# Neural-network predictions for possibly hypothetical materials

[ML-r2SCAN+rVV10] ZrB2(11-20) (P6/mmm) deposited on BaO(100) (Fm-3m) (remark: this method failed a lab check): work of separation = 1.70 J m-2
[ML-r2SCAN+rVV10] BN(0001) (P63/mmc) deposited on TiW(110) (Fd-3m) [bcc (110)] (remark: this method failed a lab check): work of separation = 0.76 J m-2
[ML-r2SCAN+rVV10] As(0001) (R-3m) deposited on Gd2Ti2O7(100) (Fd-3m) (remark: this method failed a lab check): work of separation = 0.36 J m-2
[ML-r2SCAN+rVV10] FeNi3(100) (Pm-3m) deposited on Cs2HgO2(001) (I4/mmm) (remark: this method failed a lab check): work of separation = 0.38 J m-2
[ML-r2SCAN+rVV10] SnSb2Te4(0001) (R-3m) deposited on NdS(100) (Fm-3m) (remark: this method failed a lab check): work of separation = 0.91 J m-2
[ML-r2SCAN+rVV10] TaC(100) (Fm-3m) deposited on InN(10-10) (P63mc) (remark: this method failed a lab check): work of separation = 1.87 J m-2
[ML-r2SCAN+rVV10] AlGaAs2(112) (P-4m2) [zincblende (110)] deposited on WN(10-10) (P-6m2) (remark: this method failed a lab check): work of separation = 0.78 J m-2
[ML-r2SCAN+rVV10] HfSiO4(110) (I41/amd) deposited on TiN(100) (Fm-3m), coincidence cell 2 (remark: this method failed a lab check): work of separation = 1.00 J m-2